Estimates, from a fitted model

For each compound: ML-estimated modulus of elasticity [GPa]; ML-estimated Debye temperature θ_D [K]; ML-estimated shear modulus μ [gigapascals]; ML-estimated bulk modulus K [GPa]; ML-estimated linear thermal expansion coefficient [ppm/°C]
AgB₃: 194 539 78 132 8.5
Ti5Au4: 151 275 55 156 11.8
Ti₀.₆₆Ta₀.₃₄C: 514 738 210 274 7.5
MoC: 546 756 240 351 4.9
GaSe₂: 42.7 208 17 29.6 12.4
LaAl₈Ag₄: 129 359 47 93 15.8
B₄Ge [R-3m, No. 166]: 322 909 140 161 5.2
Ti₀.₄V₀.₆C [Fm-3m, No. 225]: 480 908 210 261 7.9
Ti₄HfSC₄: 357 657 150 206 9.2
Al₀.₇₉₂Ga₀.₀₀₈Co₆.₃₂W₀.₈₈: 266 454 100 209 10.9
Mn₄Ag₇Te: 79 210 29 76 16.7
C₄STi₂V₃: 355 744 150 219 9.0
Se2CoNi: 96 277 36 93 14.3
Fe₀.₉₄Al₀.₀₆: 203 459 79 153 11.5
Li₀.₉₅In₀.₈₇Fe₃.₁₃: 122 328 47 93 15.9
Ti₀.₀₅V₀.₉₅C: 444 921 200 276 8.0
MnPdAuAs: 56 160 20 103 15.1
AgP: 65 235 24 65 14.9
Ca₂ScFeH₄N₄: 109 506 43 72 12.9
S6V4C7N3: 50 312 20 29.2 14.3
Hf₃Ga₀.₂Si₁.₈: 229 347 90 143 8.9
Ti₀.₁₂Nb₀.₈₈C [Fm-3m, No. 225]: 498 803 210 292 7.5
CrGe₂ [P6₄22, No. 181]: 218 478 90 118 17.2
Ti4Nb4Ni2Pb5O25: 140 374 55 109 8.4
Ni₂MnP₄: 194 486 76 135 11.6
Ta₃InN: 233 275 90 214 7.5
TbZn₉N₇: 183 446 73 148 11.0
Sn0.01Au0.99: 70 158 26 172 15.7
Tb0.4Gd0.6Si1.67: 132 360 54 90 12.2
Sr₀.₂Ba₀.₈Sn₂: 46.9 188 19 32.7 17.9
HfP2O7: 138 485 53 100 -2.6
Hf₀.₂₇Nb₀.₇₃B₂: 546 790 230 279 6.8